Ra3Mg4P3H5 in P3m1 was studied in ML-r²SCAN, where its me* equals 0.55 m0.

Within ML-r²SCAN, hexagonal TiAl7In2Pt14 in P-6m2 is found to have a bulk modulus B0 of 192 GPa.

Within ML-r2SCAN+rVV10, CoAl(110) on TaN-ended TaN(10−11) (tungsten carbide structure) (remark: this method failed a lab check) is found to have an interface separation energy of 3.31 J/m^2.

Within ML-r2SCAN with HSE06 band edges, a ZrZn contact on germanium(111) (remark: this method failed a lab check) is found to have a ΦBn of 0.48 eV.

Ba2TiSe3S in Immm was studied in ML-r2SCAN+rVV10, where its modulus of rigidity equals 29.2 GPa.

Within ML-r2SCAN+rVV10, monolayer WS2 on Td-MoTe2 is found to have an unrelaxed work of separation W_sep of 0.26 J/m^2.

Within an ML model of a dielectric-dependent hybrid + SOC, KNb0.75Sb0.25O3/KTaO3 on BaSn0.5Ge0.5O3(001) (remark: this method failed a lab check) is found to have a VBO (first layer relative to the second layer) of -0.01 eV.

a-Si0.49Zr0.45Hf0.06O2 was studied in ML-r²SCAN (remark: a learned potential made the glass), where its static relative permittivity equals 10.6.

The (-123) surface of Bi7WAs8S24 in P1 was studied in ML-r2SCAN+rVV10, where its ionisation energy equals 5.03 eV.

monoclinic La8Lu3MoN3O5 in Cm was studied in ML-r²SCAN, where its estimated band gap equals 0.00 eV.

Within ML-DD-RSH-CAM, a Li monovacancy in trigonal ordered LiNbSe0.5S1.5 in P3m1 (remark: further charges may be stable) is found to have a donor level (+/0) above Ev of 0.01 eV.

amorphous Ge21Sc11Se68 was studied in ML-r2SCAN+D3 (remark: a learned potential made the glass), where its formation energy per atom equals -0.36 eV atom⁻¹.